* Eu₄H₉ [I4/mmm, #139], (1 0 3) surface plane: ML-DFT (r2SCAN) surface energy 0.66 J m⁻²
* ZnMn₂Li [Fm3̄m, #225], (1 1 1) surface plane: ML-DFT (r2SCAN) surface energy 1.27 J m⁻²
* Ba₈Sr₂Ca₇B₇Pd₉ [Amm2, #38]: ML-r2SCAN+rVV10 enthalpy of formation -0.38 eV/atom
* Pnma SrRuO3(010) on Pm-3m BaSnO3(110): ML-r2SCAN+rVV10 (remark: this method failed a lab check) ideal work of separation 2.40 J m⁻²
* TaSe2I2 [C2/m]: ML-r2SCAN+rVV10 isotopically pure average lattice thermal conductivity at 300 K (r2SCAN, BTE) 2.67 W m⁻¹ K⁻¹
* P4/nmm Bi2OS2(001) on F-43m CdTe(111)B, fit 2: ML-r2SCAN+rVV10 with HSE06 band edges valence band offset E_v(Bi₂OS₂) − E_v(CdTe) -0.72 eV
* amorphous Cr54Zr23Al23 oxynitride with 31% N: ML-r2SCAN with HSE06's shift (remark: a learned potential made the glass; this method failed a lab check) predicted Tauc band gap 3.33 eV
* amorphous Fe₅₄Hf₃₁Co₁₅ (at.%): ML-DFT (r2SCAN) (remark: a learned potential made the glass) density 10.84 g/cm3
* Sr4Ca4Ti [I4/mmm]: ML-DFT (r2SCAN) K_0 16.2 GPa
* NbFB₂ [Pnma, #62], (1 2 1) surface plane: ML-DFT (r2SCAN) work function 4.58 eV
* Ba11Bi4S5 [Cc], (110) surface: ML-r2SCAN+rVV10 surface energy 0.61 J m⁻²
* titanium(IV) oxide [P6̄2m, #189], (101̄0) surface plane: ML-DFT (r2SCAN) E_vac − E_VBM 7.83 eV
* amorphous Ge₂As₂₀Te₅₇Se₂₁ (at.%): ML-r2SCAN with HSE06's shift (remark: a learned potential made the glass; this method failed a lab check) predicted Tauc band gap 0.74 eV
* amorphous Ge₄₆Si₂₅As₁₂S₁₇ (at.%): ML-DFT (r2SCAN) (remark: a learned potential made the glass) low-frequency dielectric constant 17.5
* amorphous Si69Bi19B12 oxynitride with 6% N: ML-r2SCAN with HSE06's shift (remark: a learned potential made the glass; this method failed a lab check) predicted Tauc band gap 4.64 eV
* body-centered tetragonal In (101)/orthorhombic La₂TiO₅ (010) Schottky contact: ML-r2SCAN+rVV10 with HSE06 band edges (remark: this method failed a lab check) Schottky barrier Φ_n 1.27 eV
* interface between largely disordered Be₃Ru and a-Al₂O₃: ML-DFT (r2SCAN) (remark: a learned potential made the glass; this method failed a lab check) effective work function of the metal on the dielectric 4.01 eV
* hcp Lu (0001)/hexagonal Sc₂O₂S (0001) Schottky contact: ML-r2SCAN+rVV10 with HSE06 band edges (remark: this method failed a lab check) Schottky barrier Φ_n 0.40 eV
* LaLuSn2O7 [P21]: ML-r2SCAN+U shear modulus 79 GPa
* P4/mmm CuAu(101) on P63mc InN(11-20): ML-r2SCAN+rVV10 with HSE06 band edges (remark: this method failed a lab check) Schottky barrier Φ_n -0.59 eV
* Bi₃Au₂ [P3̄m1, #164]: ML-optB86b-vdW enthalpy of formation 0.02 eV/atom
* ScPd2Ga on Ge(111): ML-r2SCAN with HSE06 band edges (remark: this method failed a lab check) Schottky barrier Φ_n 0.42 eV
* CuMn2S4 [C2/m]: ML-DFT (r2SCAN) enthalpy of formation -0.69 eV/atom
* In₀.₁₂₅Ga₀.₈₇₅As₀.₁₈₇₅Sb₀.₈₁₂₅/InAs interface (substrate: GaSb(001)): ML-HSE06+SOC (remark: this method failed a lab check) valence band offset E_v(In₀.₁₂₅Ga₀.₈₇₅As₀.₁₈₇₅Sb₀.₈₁₂₅) − E_v(InAs) 0.52 eV